Q: What does ML-r²SCAN give for Sr2ScPt4Ga3 [P-4m2]?
A: The reflectivity (550 nm) is 51.4 %.

Task: estimate the ML-r²SCAN result for orthorhombic Co12Cu3Au [Cmcm, No. 63].
Answer: reflectivity (550 nm) 63.3 %

Q: What does ML-r²SCAN give for rhombohedral La2RhSc [R-3m, No. 166]?
A: The reflectivity (550 nm) is 52.1 %.

Task: estimate the ML-r2SCAN+rVV10 result for orthorhombic CaSc2CuS4 [Cmcm, No. 63].
Answer: reflectivity (550 nm) 22.0 %

Task: estimate the ML-r²SCAN result for monoclinic In3CoSi2Sn2Pd17 [P2_1/c, No. 14].
Answer: reflectivity (550 nm) 59.3 %

Q: What does ML-r²SCAN give for tetragonal KBi3MoO7 [P4/mmm, No. 123]?
A: The reflectivity (550 nm) is 15.8 %.

Q: What does ML-r²SCAN give for Ti4C2GaSb [P-6m2]?
A: The reflectivity (550 nm) is 49.3 %.

Q: What does ML-r²SCAN give for tetragonal Ir2Pd3ZnGa4 [P-4m2, No. 115]?
A: The reflectivity (550 nm) is 52.1 %.

Q: What does ML-r²SCAN give for tetragonal La2MgAg4Si3 [P-4m2, No. 115]?
A: The reflectivity (550 nm) is 48.8 %.

Q: What does ML-r²SCAN give for CaBe2Ge2-type BaPt2As2?
A: The reflectivity (550 nm) is 43.9 %.

Task: estimate the ML-r²SCAN result for monoclinic NbRuAl2 [C2, No. 5].
Answer: reflectivity (550 nm) 51.0 %

Q: What does ML-r²SCAN give for tetragonal PdZn3Al12 [P4/mmm, No. 123]?
A: The reflectivity (550 nm) is 83.6 %.

Task: estimate the ML-r²SCAN result for rhombohedral Zr2BiS [R3m, No. 160].
Answer: reflectivity (550 nm) 53.8 %

Task: estimate the ML-r²SCAN result for V6CoNi [Cmmm].
Answer: reflectivity (550 nm) 62.4 %

Task: estimate the ML-r²SCAN result for La2PdAuSi2 [P-6m2].
Answer: reflectivity (550 nm) 38.2 %

Task: estimate the ML-r²SCAN result for hexagonal DyRh3Si2 [P6/mmm, No. 191].
Answer: reflectivity (550 nm) 61.2 %

Task: estimate the ML-r²SCAN result for Sc2Ti [I4/mmm].
Answer: reflectivity (550 nm) 49.5 %

Q: What does ML-r²SCAN give for tetragonal TiCo2GaN [P4/mmm, No. 123]?
A: The reflectivity (550 nm) is 49.7 %.

Q: What does ML-r²SCAN give for monoclinic CaRuMn3 [C2, No. 5]?
A: The reflectivity (550 nm) is 51.8 %.

Task: estimate the ML-r²SCAN result for Nb5SnGe2 [I4/mcm].
Answer: reflectivity (550 nm) 50.2 %

Task: estimate the ML-r²SCAN result for LaCe3Co4Si9C [P-42m].
Answer: reflectivity (550 nm) 48.2 %

Task: estimate the ML-r²SCAN result for orthorhombic ZrAs2 [Pnma, No. 62].
Answer: reflectivity (550 nm) 50.8 %

Task: estimate the ML-r²SCAN result for hexagonal YZnSb [P-62m, No. 189].
Answer: reflectivity (550 nm) 49.9 %

Task: estimate the ML-r²SCAN result for tetragonal SrAu4Al2 [I4/mmm, No. 139].
Answer: reflectivity (550 nm) 64.9 %